A fitted model's guesses (not first-principles results):

ML-r²SCAN with HSE06 band edges predicts that a NiAl/AlGaN2 (0001) Schottky contact (remark: this method failed a lab check) has a barrier height Φ_Bn of 1.73 eV.
ML-r²SCAN with HSE06 band edges predicts that a ScGe/H-terminated diamond (111) Schottky contact (remark: this method failed a lab check) has a barrier height Φ_Bn of 4.43 eV.
ML-r²SCAN predicts that Tb2GeO5 (space group Pnma) (calculated at 300 K) has a lattice thermal conductivity κ_pure of isotopically pure material of 8.1 W m⁻¹ K⁻¹.
ML-r²SCAN gives the (0001) surface of CdZnO2 (space group R3m) a specific surface energy of 1.10 J m-2.
ML-r²SCAN+rVV10 gives Y0.37W0.35P0.28O2.3 glass (remark: a learned potential made the glass) a density of 4.88 g/cm3.
ML-r²SCAN gives CaMg2Pt2 (space group P4/mbm) an ω_p of 4.72 eV.
ML-r²SCAN+rVV10 with HSE06 band edges predicts that Pnma GeSe (100) on top of Pm-3m SrTiO3 (100) has a hole barrier from GeSe into SrTiO3 of 2.33 eV.
ML-r²SCAN with HSE06 band edges predicts that a ScPd/N-terminated diamond (100) Schottky contact (remark: this method failed a lab check) has a barrier height Φ_Bn of 3.58 eV.
an ML model of a dielectric-dependent hybrid + spin-orbit coupling predicts that the β-Ga2O3/β-Ga0.5Al1.5O3 heterojunction on a (001) β-AlGaO3 substrate (remark: this method failed a lab check) has a hole barrier from β-Ga2O3 into β-Al1.5Ga0.5O3 of 0.29 eV.
ML-r²SCAN+rVV10 with HSE06 band edges predicts that vanadium incorporated on the Sn sublattice in SnS (tin(II) sulfide) (space group Pnma) (remark: further charges may be stable) has a (+/0) level relative to the valence band maximum of 0.22 eV.
ML-r²SCAN gives Sr3Al3Ge2BiO14 (space group P321) (remark: without LO-TO splitting) a top zone-centre optical mode of 858 1/cm.
an ML model of a learned potential predicts that Te0.72Se0.15Si0.13 glass has a density of 5.00 g/cm3.
ML-r²SCAN+rVV10 predicts that C7H5BrN2S (space group P-1) has a formation energy of 0.06 eV/atom.
ML-r²SCAN gives Cu6Ni3Sn2GeO15 (space group Pmmn) a formation energy of -1.19 eV/atom.
ML-r²SCAN+rVV10 and HSE06 gives C5H7BrO2 (space group P212121) a total (electronic + ionic) dielectric constant of 3.71.
an ML model of the study of a defect (r²SCAN, against HSE06's band edges) gives N incorporated on the O sublattice in SiO2 (silicon dioxide) (space group C2/c) (remark: further charges may be stable) a defect formation energy for a midgap Fermi level, minimized over the allowed atomic chemical potentials of 2.32 eV.